Estimates for ideal, clean interfaces

Calculations on Al5C3N (0001) (P6_3/mmc) on a Ge (100) (Fd-3m) substrate with estimated r2SCAN+rVV10 yield a work of separation of 0.89 J/m². With estimated r2SCAN+rVV10, we obtain for ThOTe (001) (P4/nmm) on a GeO2 (100) (P4_2/mnm) substrate a work of separation of 0.25 J/m².